Machine-learning estimates, not calculations

Compound  Method  Remark  Interfacial cleavage energy [J m-2]
V2C(111)–Ca(001) interface  ML-r2SCAN+rVV10  this method has passed no lab check, and failed one on pairs that react  2.09